Values estimated by a neural network for materials that may not exist (not first-principles results).

Sr2CoSbO6 in C2/m
functional: ML-r2SCAN+U
effective mass of electrons: 12.6 m_e

(0001)-oriented NaMg2(BO3)Br2 surface in R32
functional: ML-r2SCAN
IP: 7.14 eV